Machine-learned estimates follow: all values approximate what the named method would give, and none is a calculation or measurement. Some random noise has been added.

Modelling the RuAl(110)/VC(110) (rock salt structure) boundary decorated with an amount of C equivalent to 0.50 ML (remark: not checked against measurements) with ML-r2SCAN, one finds that the work of adhesion (energy per area to part the interface into relaxed surfaces, leaving the impurity where the energy is lower) is 3.5 J/m2.
ML-r2SCAN puts the relaxed film-substrate work of separation for Al3Sc(111) bonded to rutile-type MgF2(110) with 9.3 atoms/nm² of Mn in between (remark: not checked against measurements) at 0.6 J/m².
In ML-r2SCAN, the relaxed separation energy per unit area associated with the Ag(111)/Ti-ended Ti5Si3(10-11) (Mn5Si3 structure) interface after the addition of an amount of B equivalent to 0.59 ML (remark: not checked against measurements) is 1.7 J/m².
ML-r2SCAN+rVV10 relaxed work of separation (impurity left on the energetically preferred surface) for TiAl(101) on polar orthorhombic hafnia-type HfO2(110) with O at a dose of 1.2e15 cm^-2 trapped beneath the film (remark: this method failed a lab check: a work of adhesion's change between two substrates): 1.6 J/m².
Our ML-r2SCAN+rVV10 estimate of the interfacial work of separation (both surfaces relaxed, impurity retained by the one that binds it more strongly) for the Os(0001)-on-fluorite-type CaF2(111) interface carrying N at 0.38 monolayer coverage (remark: this method failed a lab check: a work of adhesion's change between two substrates) is 0.45 J/m².
Within ML-r2SCAN, the relaxed separation work for the interface between Ta(110) and wurtzite-type BeO(11-20) containing 9.0 P atoms per square nanometre (remark: not checked against measurements) comes to about 0.1 J/m².
The value we adopt for the ML-r2SCAN+rVV10 interfacial work of separation of a layer of Mo(110) on a substrate of N-ended ε-Fe2N-type Ta2N(11-21) with 4.9 Cl atoms per square nanometre sandwiched between them (remark: this method has passed no lab check, and failed one on pairs that react) is 0.5 J/m².
For Bi(0001) in contact with Mo-ended MoB2(0001) (rhombohedral MoB2 structure) across an interface containing 1.2e15 atoms/cm² of B (remark: not checked against measurements), the work of separation at the ML-r2SCAN level of theory is about 1.1 J/m².
If ML-r2SCAN is used for the interface between Cr(110) and β-silicon nitride-type Si3N4(10-10) containing 1.2e15 H atoms per square centimetre (remark: not checked against measurements), the resulting impurity-modified work of separation is 1.6 J/m².
The ML-r2SCAN number for the relaxed work of separation of the Be(0001)-on-YB2(10-11) (aluminium diboride structure) interface carrying S at a coverage of 0.61 ML (remark: not checked against measurements) is 2.1 J/m2.
For Nb(110) bonded to CuAl2-type Ta2B(101) with O at 1/2 monolayer coverage in between (remark: this method has passed no lab check, and failed one on pairs that react), ML-r2SCAN+rVV10 gives the impurity-modified work of separation as 3.45 J/m2.
Applied to Tl(0001) on molybdenum disilicide-type MoSi2(101) with Al at 1/4 monolayer coverage where the two meet (remark: this method has passed no lab check, and failed one on pairs that react), ML-r2SCAN+rVV10 gives the separation energy per unit area (after relaxation, impurity kept on the side that minimizes the energy) as 1.3 J/m².
ML-r2SCAN+rVV10 relaxed work of separation for rock salt-type TaN(110) covered first with B at a coverage of 0.50 ML and then with Cr(110) (remark: this method has passed no lab check, and failed one on pairs that react): about 3.9 J/m2.
Result for a layer of Al(111) on a substrate of Nb-ended aluminium diboride-type NbB2(0001) with 1.7 atoms of O per square nanometre sandwiched between them (remark: this method has passed no lab check, and failed one on pairs that react), ML-r2SCAN+rVV10 level, relaxed work of adhesion: 3.64 J/m2.
Using ML-r2SCAN, we find that the work of separation (relaxed, with the impurity staying on whichever surface gives the lower energy) for a layer of Ag(001) on a substrate of ZrO2(100) (polar orthorhombic hafnia structure) with 2/3 ML of F sandwiched between them (remark: not checked against measurements) is 1.3 J/m².
